Predictions of a model fitted to DFT for materials that may not exist:

When a (010)-oriented AgMgGaTe3 surface [Cm, no. 8] is calculated with ML-DFT (r2SCAN), the ionization potential (IP) is 5.4 eV.
When a (110)-oriented ZnSe surface [F-43m, no. 216] is calculated with ML-r2SCAN+rVV10, the ionization potential (IP) is 6.0 eV.
We ran ML-r2SCAN with HSE06 band edges on a Hf_i center in Ba4Hf3O10 [I4/mmm, no. 139] (defect formation energy minimized over growth conditions) (remark: further charges may be stable) and found that its midgap formation energy is 1.0 eV.
When Ta2NiS6 [Cc, no. 9] is calculated with ML-r2SCAN+rVV10, the estimated electronic band gap is 0.1 eV.
We ran ML-r2SCAN, quasi-harmonic to first order on LaNi2Si [Pmmn, no. 59] and found that its r²SCAN orientation-averaged coefficient of linear thermal expansion at 300 K is 10 10⁻⁶/K.
We ran ML-hybrid DFT (HSE06) on GaAl5Te9 [Cm, no. 8] and found that its estimated electronic band gap is 1.2 eV.
We ran ML-hybrid DFT (HSE06) on HfZrTiPd4P4 [Pm] and found that its estimated electronic band gap is 0.0 eV.
When hexagonal WS2(0001)/polar orthorhombic ZrO2(110), fit 3 is calculated with ML-r2SCAN+rVV10 (remark: this method failed a lab check), the W_sep is 0.5 J m-2.
When a Ti2Cu3/AlGaSb2(001) Schottky junction is calculated with ML-r2SCAN with HSE06 band edges (remark: this method failed a lab check), the electron Schottky barrier is 0.4 eV.
When La10In3SiRh3O26 [P21/c, no. 14] is calculated with ML-r2SCAN+U and HSE06, the ion-clamped dielectric constant is 4.6.
When a (232)-oriented (ClO2F)2·HF surface [P1, no. 1] (from the bulk band edges) is calculated with ML-hybrid DFT (HSE06), the ionization potential (IP) is 9.1 eV.
We ran ML-r2SCAN+rVV10 on MgBeS2 [I-42d, no. 122] (temperature: 300) and found that its mean κ_lat at 300 K with no phonon–isotope scattering (r2SCAN phonon BTE) is 24 W m⁻¹ K⁻¹.
We ran ML-r2SCAN+rVV10 on body-centered cubic Li(100)/rhombohedral Bi(01-15) (remark: this method failed a lab check) and found that its W_sep is 1.3 J m-2.
We ran ML-DD-RSH-CAM on a V_Cu center in Cu2MgSiS4 [I-42m, no. 121] (remark: further charges may be stable) and found that its ε(0/1−) − Ev is 0.4 eV.
We ran ML-DFT (r2SCAN) on NiMo2O7 [P2/c, no. 13] and found that its formation energy is -1.9 eV per atom.
We ran ML-DFT (r2SCAN) on amorphous Al55La24Pd21 oxynitride with 50% N (remark: a learned potential made the glass) and found that its εs is 17.
When a (010)-oriented Sr2CaWO6 surface [P21/c, no. 14] (from the bulk band edges) is calculated with ML-DFT (r2SCAN), the ionization potential (IP) is 6.5 eV.
We ran ML-DFT (r2SCAN) on K6Be8O11 [P-1, no. 2] and found that its estimated electronic band gap is 4.2 eV.
When diffusion of interstitial iron in FeSn2GeS4 [P1, no. 1] (ion charge: 1, path: the easiest) is calculated with ML-r2SCAN on a learned potential's paths, the diffusion energy barrier is 0.9 eV.
We ran ML-r2SCAN+rVV10 on C7Na7LiO4 [P21/c, no. 14] and found that its CBM effective mass is 1.7 m_0.
When a (100)-oriented YCuSiHg4Sb2S6 surface [Pnma, no. 62] (from the bulk band edges) is calculated with ML-hybrid DFT (HSE06), the ionization potential (IP) is 5.5 eV.
We ran ML-r2SCAN+rVV10 with HSE06 band edges on the hexagonal MgTe(11-20)/cubic perovskite RbCaF3(110) heterointerface and found that its valence band step from RbCaF3 to MgTe is 4.6 eV.
We ran an ML model of a dielectric-dependent hybrid with spin–orbit coupling on KTaO3/BaZrO3 on PbHfO3(001) (remark: this method failed a lab check) and found that its conduction band step from KTaO3 to BaZrO3 is 1.4 eV.
We ran ML-r2SCANh on Ca3Sn2O7 [I4/mmm, no. 139] and found that its estimated electronic band gap is 4.0 eV.